Estimated by a model fitted to DFT

formula & symmetry & system & functional & result \\
\hline
anatase titanium dioxide & I4$_{1}$/amd & interstitial Si (Si$_{i}$) diffusion, q=+2 & ML-predicted DFT (r2SCAN) & migration barrier 1.35 eV \\
HfZrO4 & Pc & La on Hf's site next to Li on Zr's site, an ordered alloy & surrogate hybrid DFT (HSE06) & binding energy (positive if they attract) (Fermi level at the host's own trapped hole's level) 1.33 eV \\